Surrogate-model predictions

According to ML-predicted HSE06, an extra, interstitial Be atom beside Se in place of one O atom in monoclinic HfO2 (remark: shallow levels aren't counted) has a 0/-2 level, VBM-referenced of 5.42 eV.
At the ML-HSE06 level, an extra, interstitial Ni atom beside an extra, interstitial Li atom in wurtzite ZnO [P63mc] (remark: shallow levels aren't counted) shows a (+3/+2) level measured from the valence band maximum of 0.44 eV.